Surrogate-model predictions

Compound & Space group & Case & Functional & Remark & Result \\
\hline
3C-SiC & F-43m & Ga on C's site next to a vacancy of C & estimated HSE06 & - & binding energy (isolated defects minus complex) for neutral defects 2.46 eV \\
ordered ferroelectric Hf0.5Zr0.5O2 & - & migration of the Cd interstitial, +2 charge state & surrogate r²SCAN & - & migration barrier 1.51 eV \\
beta-Si3N4 & - & complex of H in an interstitial position and Sn incorporated on the Si sublattice (H_i–Sn_Si) & ML-HSE06 & shallow levels aren't counted & (+/−) thermodynamic transition level above the valence band edge 2.87 eV \\
rutile SnO2 & - & As–vacancy pair moving on the O sublattice, +1 charge state & ML-estimated r²SCAN & - & migration barrier 2.57 eV \\
monoclinic HfO2 & P21/c & complex of Fe in an interstitial position and Ba incorporated on the Hf sublattice (Fe_i–Ba_Hf) & estimated HSE06 & shallow levels aren't counted & (4+/2+) thermodynamic transition level below the conduction band edge 5.27 eV \\
ordered zinc-blende In0.5Ga0.5As & - & migration of the Hf interstitial, +2 charge state & ML-estimated r²SCAN & - & migration barrier 1.15 eV \\
wurtzite AlN & - & complex of Be incorporated on the Al sublattice and As incorporated on the N sublattice (Be_Al–As_N) & ML-HSE06 & - & binding energy (isolated defects minus complex) for Fermi energy at mid-gap 0.61 eV \\
Al2O3 & R-3c & I migration by the vacancy mechanism, corundum, on O's site, paired with a vacancy of O, charge -1 & surrogate r²SCAN & - & migration barrier 5.08 eV \\
Si2N2O & Cmc21 & complex of La incorporated on the Si sublattice and C incorporated on the N sublattice (La_Si–C_N) & ML-estimated HSE06 & - & binding energy (isolated defects minus complex) for Fermi energy at the conduction band edge -1.21 eV \\
monoclinic ZrO2 & P21/c & complex of Si incorporated on the O sublattice and B incorporated on the Zr sublattice (Si_O–B_Zr) & ML-predicted HSE06 & - & binding energy (isolated defects minus complex) for neutral defects 4.84 eV \\
zinc-blende ZnS & - & migration of the Sn interstitial, +2 charge state & ML-estimated HSE06 & - & migration barrier 1.05 eV \\
hafnon (HfSiO4) & - & complex of Nb incorporated on the Si sublattice and Nb incorporated on the Hf sublattice (Nb_Si–Nb_Hf) & estimated HSE06 & - & binding energy (isolated defects minus complex) for Nb_Hf^{-} + Nb_Si^{0} -> (Nb_Hf–Nb_Si)^{-} 0.95 eV \\
α-quartz SiO2 & - & migration of the Br interstitial, -1 charge state & surrogate HSE06 & - & migration barrier 0.23 eV \\
wurtzite ZnO & - & complex of the O vacancy and Ag incorporated on the Zn sublattice (V_O–Ag_Zn) & ML-HSE06 & shallow levels aren't counted & (2+/+) thermodynamic transition level above the valence band edge 0.17 eV \\
diamond-cubic C & - & migration of the Fe interstitial, neutral & estimated r²SCAN & - & migration barrier 1.43 eV \\
wurtzite GaN & P63mc & S on N's site next to Te on N's site & ML-predicted HSE06 & - & binding energy (isolated defects minus complex) for neutral defects -0.39 eV \\
ZB GaAs & - & complex of Y incorporated on the Ga sublattice and O incorporated on the As sublattice (Y_Ga–O_As) & ML-estimated HSE06 & - & binding energy (isolated defects minus complex) for Fermi energy at the valence band edge 0.97 eV \\
cubic ZnTe & - & complex of the Te vacancy and Be incorporated on the Zn sublattice (V_Te–Be_Zn) & ML-HSE06 & shallow levels aren't counted & (2+/0) thermodynamic transition level below the conduction band edge 1.17 eV \\
argutite (GeO2) & - & complex of Cl in an interstitial position and Cu incorporated on the Ge sublattice (Cl_i–Cu_Ge) & estimated HSE06 & - & binding energy (isolated defects minus complex) for neutral defects 4.82 eV \\
zinc-blende BN & - & Re–vacancy pair moving on the B sublattice, -2 charge state & estimated HSE06 & - & migration barrier 3.93 eV \\
c-Si & - & complex of Be in an interstitial position and a P substitutional (Be_i–P_Si) & estimated HSE06 & - & binding energy (isolated defects minus complex) for Fermi energy at the conduction band edge 0.28 eV \\
fluorite-type CaF2 & - & Ni–vacancy pair moving on the Ca sublattice, -2 charge state & ML-r²SCAN & - & migration barrier 1.83 eV \\
InGaZnO4 & P2/m & complex of Mg incorporated on the Ga sublattice and Li incorporated on the In sublattice (Mg_Ga–Li_In), chemically ordered alloy & estimated HSE06 & shallow levels aren't counted & (2−/3−) thermodynamic transition level above the valence band edge 1.6 eV \\
bixbyite In2O3 & - & complex of W incorporated on the In sublattice and Mo incorporated on the In sublattice (W_In–Mo_In) & ML-predicted HSE06 & shallow levels aren't counted & (5+/4+) thermodynamic transition level above the valence band edge 1.34 eV \\